compound, symmetry, system, method, remark, result
Mg5AgIn2, No. 44, -, ML-r²SCAN, -, predicted bandgap 0.00 eV
CaLa2SnO6, P21/c, -, ML-r2SCAN+rVV10, -, ΔHf -3.19 eV/atom
Au3Tl, Pma2, (010) surface, ML-GGA-PBEsol, -, electron work function 4.31 eV
Pt, -, isolated Zr impurity, ML-r²SCAN, -, impurity solution energy relative to its pure element -4.37 eV
Zn2CdO3, Cmc21, -, "ML-HSE06 with spin-orbit coupling where it matters, over all directions", -, me* 0.183 m_e
TiAl (101)/ZrO2-terminated BaZrO3 (001) (cubic perovskite structure) interface, -, -, ML-r2SCAN+rVV10, this method failed a lab check, work of separation 1.43 J m⁻²
Er3ScCo6NiB9, Cm, (20-1) surface, ML-r²SCAN, -, electron work function 3.35 eV
PtBi2 in contact with GaN (000-1), -, -, ML-r²SCAN, -, interface energy E_int 1.73 J m⁻²
Be2NiO3, No. 131, point defect H_{i}, ML-r2SCAN with HSE06 band edges, further charges may be stable, donor level (1+/0) above Ev 2.26 eV
P-6m2 MoP (0001)/Fm-3m MnS (100) contact, -, -, ML-r2SCAN+rVV10 with HSE06 band edges, this method failed a lab check, n-type barrier height 1.08 eV
amorphous Al2O3-SiO2-Nb2O5 (molar ratio 40.6:55.1:4.3), -, -, ML-r2SCAN+rVV10, a learned potential made the glass, material density 2.88 g cm⁻³
Rb2Al4Sn3Te7S5, No. 35, -, ML-HSE06, -, predicted bandgap 1.63 eV
HgMgTe2, No. 122, point defect Eu_{Hg}, ML-r2SCAN with HSE06 band edges, further charges may be stable, donor level (1+/0) above Ev 0.36 eV
Mg3ZnTe4, No. 31, -, ML-r²SCAN, -, static dielectric constant 8.0
Hg3MgS4, No. 121, "point defect Sb_{S}, at the allowed chemical potentials that minimize its formation energy", ML-r2SCAN+rVV10 with HSE06 band edges, further charges may be stable, ΔHf (EF = E_VBM + Eg/2) 1.70 eV
Zr7AlCuPb3, No. 20, (501) surface plane, ML-r2SCAN+rVV10, -, specific surface energy 1.77 J m⁻²
Rh (111)/NaTaO3 (010) (orthorhombic perovskite structure) interface, -, -, ML-r2SCAN+rVV10 with HSE06 band edges, -, n-type barrier height 0.70 eV
Ca3Be4Ge4, No. 191, -, ML-r²SCAN, -, plasma energy 3.20 eV
TaMoN in contact with GaN (10-10), -, -, ML-r2SCAN with HSE06 band edges, this method failed a lab check, n-type barrier height 0.66 eV
CdAl2O4, No. 62, (210) surface plane, ML-r²SCAN, -, specific surface energy 1.43 J m⁻²
amorphous Sb42S33Te25, -, -, ML-r2SCAN+rVV10, a learned potential made the glass, Young's modulus 20.2 GPa
Sr2CaAu6O12, No. 190, (10-10) surface plane, ML-r²SCAN, -, specific surface energy 0.97 J m⁻²
KAlMo2O8, No. 15, -, ML-HSE06, -, optical dielectric constant 2.79
Ag4Cu3, No. 139, (110) surface plane, ML-r²SCAN, -, specific surface energy 1.14 J m⁻²
Mn, P63/mmc, dilute Cu solute, ML-r²SCAN, -, impurity solution energy relative to its pure element -0.01 eV
Na4Zn3Fe4GeF24, P-31c, at 300 K, ML-r2SCAN+U, -, lattice thermal conductivity without isotope scattering 1.40 W/(m K)
Cr2GeVSe6, No. 146, -, ML-r²SCAN, -, ΔHf -0.66 eV/atom
NiSi2 in contact with GaAs (100), -, -, ML-r²SCAN, -, interface energy E_int 0.89 J m⁻²
Ti (0001)/IrO2 (101) (rutile structure) interface, -, -, ML-r2SCAN+rVV10, this method failed a lab check, work of separation 6.29 J m⁻²
amorphous Se35As27Si17Te17Ge4, -, -, ML-r2SCAN+D3, a learned potential made the glass, E_form -0.11 eV/atom
Ta2GaC2, I-4m2, "neutral Ga vacancy, Ga-rich", ML-r²SCAN, -, energy of formation 0.48 eV
amorphous Te62Ge32Se6, -, -, an ML model of a learned potential, -, mass density ρm 5.22 g cm⁻³